Neural-network predictions for known or invented materials.

When the neutral Mg vacancy (V<sub>Mg</sub>) in tetragonal MgNbRu<sub>2</sub> (#119) (in the magnesium-rich limit) is calculated with ML-DFT (r2SCAN), the ΔE<sub>f</sub> is 2.80 eV.

When the neutral Sr vacancy (V<sub>Sr</sub>) in rhombohedral SrAg<sub>4</sub>Sb<sub>2</sub> (#166) (in the strontium-rich limit) is calculated with ML-DFT (r2SCAN), the ΔE<sub>f</sub> is 2.96 eV.